Estimates, from a fitted model

For each compound: ML-estimated bandgap [eV]; ML-estimated bulk modulus [gigapascals]; ML-estimated formation enthalpy [eV atom⁻¹]; ML-estimated average atomic volume [Å³ per atom]; ML-estimated polycrystalline Young's modulus [GPa]
InAsS4 (I-4, tetragonal) is 2.76, 20.5, -0.34, 24.8, 28
Mg0.63Hg0.37Se is 1.83, 48.5, -0.98, 26.6, 43
AgCe3H2Se5Zn is 1.84, 56, -1.43, 21.8, 73
SiS2O5.96N0.04 is 5.02, 19.9, -1.76, 14.70, 41
RbCePO4 is 3.29, 65, -3.15, 15.74, 90
V4H0.2Ag1.8O11 is 1.95, 78, -1.98, 12.24, 76
KNb2AsSe10 is 1.29, 21.7, -0.61, 26.4, 31
Ag2Hg6S6.92O0.08 is 1.46, 41.2, -0.22, 23.6, 35
TmV2BiS8 is 0.97, 43.8, -0.99, 22.0, 51
Te0.95Se0.05 (P3221) is 0.40, 19.2, -0.02, 33.8, 41
ordered LaTe1.5S2.5Ge2 is 1.34, 39.3, -0.97, 26.0, 49
Sn0.15S0.5Pb0.5O0.85 is 2.39, 43.8, -1.15, 18.92, 52
H15RhN5Cl2.88Br0.12 is 3.06, 19.8, -0.41, 9.95, 29
Mn0.08Cd1.92Os2O7 is 0.14, 186, -1.27, 12.01, 180
Y3GeAgSe7 is 1.90, 60, -1.45, 23.7, 73
K3Cr3GaO12 is 2.19, 29.3, -1.95, 16.13, 37